# Machine-learning estimates for known or invented materials

According to ML-DFT-r2SCAN, cubic Zr₄Ga₄Co₃IrRu₄ in F4̄3m, No. 216 has an ε2^inter(0.75 eV) of 29.1. According to ML-DFT-r2SCAN, CaSn4Sc8 in I4/mmm has an ε2^inter(0.75 eV) of 28.0.